Properties predicted by machine learning for materials that may not exist.

Compound; Symmetry; System; Method; Remark; Result
Al2MnTe4; I-4; -; ML-r2SCAN shifted to the HSE06 gap+SOC; -; n (E ∥ c, λ = 589 nm) 2.89
Hf2RhZr3; Cmmm; -; ML-r2SCAN meta-GGA; -; imaginary part of the interband dielectric function at 1.25 eV 36.1
GePt2Zr; Cmcm; -; ML-r2SCAN meta-GGA; -; lowest Drude plasma frequency 2.75 eV
WSi31; Cm; at 300 K; ML-r2SCAN meta-GGA; -; phononic thermal diffusivity 11.7 mm²/s
Ni2SbY; P63/mmc; -; ML-r2SCAN meta-GGA; -; 700–1350 nm absorption cross section per volume of a sphere in water in the small-particle limit 8.14 μm²/μm³
Co2PdGe; F-43m; -; ML-r2SCAN meta-GGA; -; largest atomic magnetic moment 1.98 Bohr magnetons
GaO6SnTl; P42nm; -; ML-r2SCAN+U; -; total magnetic moment per atom 0.000 Bohr magnetons per atom
CoSc7Cl12; R-3; -; ML-r2SCAN shifted to the HSE06 gap; -; direct-transition absorption onset at α = 10 × 10⁴ cm⁻¹ 0.87 eV
niobium oxyphosphate (NbPO5); C2; -; ML-DD-r2SCANH with spin-orbit coupling; -; bandgap difference (lowest direct − fundamental, DD-r2SCANH) 0.126 eV
N6Ti2Y3; I4/mmm; -; ML-r2SCAN meta-GGA; -; first (lowest) plasmon energy 1.9 eV
AlHf6Sn; P4/mmm; -; ML-r2SCAN meta-GGA; -; DOS at the Fermi level 0.74 per eV per atom
neodymium oxychloride (NdOCl); P4/nmm; Se_Cl, in the growth limit that most favours this defect; ML-r2SCAN with HSE06 band edges; further charges may be stable; energy of formation for net charge 0 with the electron chemical potential at the VBM 1.23 eV
CoNiSb; P-62m; -; ML-r2SCAN meta-GGA; -; d ln μ/d ln V of the magnetic moment μ 2.06
SSeTi2Zr3; C2/m; -; ML-r2SCAN meta-GGA; -; CIELAB lightness L* 77.6
BNi7Pt4Rh7Si4; P-3m1; -; ML-r2SCAN meta-GGA; -; imaginary part of the interband dielectric function at 1.25 eV 38.5
Sc5Zr2; C2/c; -; ML-r2SCAN meta-GGA; -; universal anisotropy 0.067
Mg3PdY2; Fmmm; -; ML-r2SCAN meta-GGA; -; minimum principal-axis bare plasma energy ħω_p,min 2.98 eV
GaMgS4Sc; Imma; -; ML-r2SCAN shifted to the HSE06 gap; -; static refractive index n(0) 2.49
orthorhombic Sc2S3 (001)/hexagonal ZnO (11-20); -; -; ML-r2SCAN+rVV10 with HSE06 band edges; -; conduction-band offset (Sc2S3 minus ZnO) 0.70 eV
CdSc2Se4; Fd-3m; -; ML-r2SCAN meta-GGA; -; vibrational free energy F_vib at T = 600 K -175 meV per atom
orthorhombic BaTiO3 (010)/antiperovskite K3OI (100) interface; -; -; ML-r2SCAN+rVV10; -; interface dipole barrier 2.11 eV
CdAs2Se2S4; P-31m; at 300 K; ML-r2SCAN meta-GGA; -; phononic part of the thermal conductivity 1.28 W/mK
Zr10P3Si3; P-62m; -; ML-r2SCAN meta-GGA; -; imaginary part of the dielectric function at 633 nm 22.9
Ba3CaRh8Sr4Zr4; Cm; -; ML-r2SCAN meta-GGA; -; elastic stiffness C33 62 GPa